A fitted model's guesses (not calculations)

* Bi₃Ru gate electrode on amorphous ZrO₂: ML-r2SCAN meta-GGA (remark: a learned potential made the glass) work of adhesion Wad for rigid separation 0.12 J/m2
* Ir₃Bi gate electrode on amorphous HfSiO₄, with 2 interfacial O atoms per nm²: ML-r2SCAN meta-GGA (remark: a learned potential made the glass) work of adhesion Wad for rigid separation 0.72 J/m2
* crystalline TlC gate electrode on amorphous SiO₂: ML-r2SCAN meta-GGA (remark: a learned potential made the glass) work of adhesion Wad for rigid separation 0.46 J/m2
* Sc₃Ti gate electrode on amorphous ZrO₂: ML-r2SCAN meta-GGA (remark: a learned potential made the glass) work of adhesion Wad for rigid separation 5.01 J/m2
* Ti3Ru on amorphous ZrO2: ML-r2SCAN meta-GGA (remark: a learned potential made the glass) work of adhesion Wad for rigid separation 4.18 J/m2
* crystalline Zr₃TiN₄ gate electrode on amorphous Al₂O₃: ML-r2SCAN meta-GGA (remark: a learned potential made the glass) work of adhesion Wad for rigid separation 1.63 J/m2
* crystalline Ta₃Y gate electrode on amorphous Al₂O₃: ML-r2SCAN meta-GGA (remark: a learned potential made the glass) work of adhesion Wad for rigid separation 3.80 J/m2
* Be₃Lu gate electrode on amorphous Al₂O₃: ML-r2SCAN meta-GGA (remark: a learned potential made the glass) work of adhesion Wad for rigid separation 3.19 J/m2
* Re₃Pb gate electrode on amorphous SiO₂: ML-r2SCAN meta-GGA (remark: a learned potential made the glass) work of adhesion Wad for rigid separation 0.07 J/m2
* BaNi gate electrode on amorphous Al₂O₃: ML-r2SCAN meta-GGA (remark: a learned potential made the glass) work of adhesion Wad for rigid separation 1.88 J/m2
* crystalline Zr3MoN4 on amorphous HfO2 with 2 O/nm² between them: ML-r2SCAN meta-GGA (remark: a learned potential made the glass) work of adhesion Wad for rigid separation 4.22 J/m2
* Ga₃Zr gate electrode on amorphous ZrO₂, with 2 interfacial O atoms per nm²: ML-r2SCAN meta-GGA (remark: a learned potential made the glass) work of adhesion Wad for rigid separation 2.56 J/m2
* Ba3Tc on amorphous Al2O3: ML-r2SCAN meta-GGA (remark: a learned potential made the glass) work of adhesion Wad for rigid separation 2.32 J/m2
* crystalline TiHfC2 on amorphous SiO2: ML-r2SCAN meta-GGA (remark: a learned potential made the glass) work of adhesion Wad for rigid separation 0.92 J/m2
* crystalline MoOs gate electrode on amorphous HfO₂, with 4.5 interfacial O atoms per nm²: ML-r2SCAN meta-GGA (remark: a learned potential made the glass) work of adhesion Wad for rigid separation 2.77 J/m2
* crystalline W gate electrode on amorphous ZrO₂: ML-r2SCAN meta-GGA (remark: a learned potential made the glass) work of adhesion Wad for rigid separation 3.06 J/m2
* largely disordered PbRu on amorphous Al2O3: ML-r2SCAN meta-GGA (remark: a learned potential made the glass) work of adhesion Wad for rigid separation 0.39 J/m2
* crystalline CuNb gate electrode on amorphous HfSiO₄: ML-r2SCAN meta-GGA (remark: a learned potential made the glass) work of adhesion Wad for rigid separation 2.01 J/m2
* LaSr gate electrode on amorphous HfO₂, with 7 interfacial O atoms per nm²: ML-r2SCAN meta-GGA (remark: a learned potential made the glass) work of adhesion Wad for rigid separation 3.16 J/m2
* Cd₃Ta gate electrode on amorphous Al₂O₃, with 2 interfacial O atoms per nm²: ML-r2SCAN meta-GGA (remark: a learned potential made the glass) work of adhesion Wad for rigid separation 1.63 J/m2
* LuZn gate electrode on amorphous HfO₂: ML-r2SCAN meta-GGA (remark: a learned potential made the glass) work of adhesion Wad for rigid separation 3.46 J/m2
* crystalline Zr gate electrode on amorphous ZrO₂, with 7 interfacial O atoms per nm²: ML-r2SCAN meta-GGA (remark: a learned potential made the glass) work of adhesion Wad for rigid separation 3.26 J/m2
* crystalline Hf₃NbN₄ gate electrode on amorphous HfO₂, with 2 interfacial O atoms per nm²: ML-r2SCAN meta-GGA (remark: a learned potential made the glass) work of adhesion Wad for rigid separation 4.48 J/m2
* AlW on amorphous HfO2 with 2 O/nm² between them: ML-r2SCAN meta-GGA (remark: a learned potential made the glass) work of adhesion Wad for rigid separation 2.88 J/m2
* crystalline Mg3HfN4 on amorphous ZrO2 with 4.5 O/nm² between them: ML-r2SCAN meta-GGA (remark: a learned potential made the glass) work of adhesion Wad for rigid separation 4.19 J/m2
* Pt3Bi on amorphous HfO2: ML-r2SCAN meta-GGA (remark: a learned potential made the glass) work of adhesion Wad for rigid separation 0.58 J/m2
* Ir₃Ni gate electrode on amorphous SiO₂: ML-r2SCAN meta-GGA (remark: a learned potential made the glass) work of adhesion Wad for rigid separation 0.64 J/m2
* Rh₃Mg gate electrode on amorphous ZrO₂: ML-r2SCAN meta-GGA (remark: a learned potential made the glass) work of adhesion Wad for rigid separation 2.54 J/m2
* MgTa gate electrode on amorphous SiO₂: ML-r2SCAN meta-GGA (remark: a learned potential made the glass) work of adhesion Wad for rigid separation 1.28 J/m2
* largely disordered AlY gate electrode on amorphous ZrO₂: ML-r2SCAN meta-GGA (remark: a learned potential made the glass) work of adhesion Wad for rigid separation 3.86 J/m2
* IrCu gate electrode on amorphous ZrO₂: ML-r2SCAN meta-GGA (remark: a learned potential made the glass) work of adhesion Wad for rigid separation 1.68 J/m2
* IrLa on amorphous Al2O3: ML-r2SCAN meta-GGA (remark: a learned potential made the glass) work of adhesion Wad for rigid separation 2.25 J/m2